Machine-learning estimates for known or invented materials (not calculations):

| compound | symmetry | method | electronic permittivity |
|---|---|---|---|
| La₃O₃Sb | P1 | ML-HSE06 | 7.41 |